# ML estimates for possibly hypothetical materials (not simulated directly)

compound  symmetry  case  theory  remark  result
monolayer PdS₂/Mg(101̄0) interface  -  -  ML-r2SCAN+rVV10  -  work of adhesion W_adh for rigid separation 1.87 J m-2
LiTlThS₃  Cmcm, #63  -  ML-r2SCAN+rVV10  -  average electron effective mass 1.13 m₀
Sr₀.₅Ba₀.₅TiO₃/Pb₀.₅Sr₀.₅HfO₃ heterostructure on SrZr₀.₂₅Sn₀.₇₅O₃(001)  -  -  an ML model of a dielectric-dependent hybrid + SOC  this method failed a lab check  conduction band offset (Sr₀.₅Pb₀.₅HfO₃ relative to Ba₀.₅Sr₀.₅TiO₃) 1.48 eV
Hf₆TiSb₂  P6̄2m, #189  -  ML-r2SCAN meta-GGA  -  shear modulus μ 58 GPa
film of YSe on β-Ga₂O₃(001)  -  -  ML-r2SCAN meta-GGA  -  γ_int -2.96 J m-2
Rh₂Ga₃  I4/mmm, #139  -  ML-r2SCAN meta-GGA  -  ω_p 4.74 eV
Pd3Pt3B2  Cmcm  -  ML-DFT (PBEsol)  -  electron-phonon resistivity at 300 K 12.9 μΩ cm
amorphous Hf40Zr33Si20Al7 oxide  -  -  ML-r2SCAN+rVV10  a learned potential made the glass  mass per unit volume 6.31 g/cm^3
GaTe  R3m, #160  -  ML-r2SCAN meta-GGA  -  high-frequency dielectric constant ε_∞ (r2SCAN) 8.5
Hf₂TlGaCoSe₆  P1̄, #2  -  ML-r2SCAN meta-GGA  -  ΔH_f -1.03 eV per atom
Hg₀.₀₆₂₅Zn₀.₁₂₅Cd₀.₈₁₂₅S₀.₅Se₀.₁₈₇₅Te₀.₃₁₂₅/Hg₀.₁₂₅Cd₀.₈₇₅Se₀.₀₆₂₅Te₀.₉₃₇₅ heterostructure on ZnTe(001)  -  -  ML-HSE06 + SOC  this method failed a lab check  conduction band offset (Hg₀.₁₂₅Cd₀.₈₇₅Se₀.₀₆₂₅Te₀.₉₃₇₅ relative to Hg₀.₀₆₂₅Zn₀.₁₂₅Cd₀.₈₁₂₅S₀.₅Se₀.₁₈₇₅Te₀.₃₁₂₅) 0.33 eV
KTeSi2Cl8  R-3  -  ML-HSE06 hybrid DFT  -  estimated band gap E_g 1.80 eV
Nb₂TcTe₆  C2/m, #12  -  ML-HSE06 hybrid DFT  -  estimated band gap E_g 0.00 eV
LaCrO₄  P2₁/c, #14  T/K = 300  ML-r2SCAN+U  -  isotope-pure lattice thermal conductivity (LTC) 2.50 W/(m K)
Ca₄NbCo₃O₁₀  P2₁/c, #14  -  ML-r2SCAN+U  -  average electron effective mass 2.55 m₀
a-Pb₀.₃₃Mg₀.₂₉W₀.₂₂Si₀.₁₆O₁.₆  -  -  ML-r2SCAN meta-GGA  a learned potential made the glass  DC dielectric constant 13.6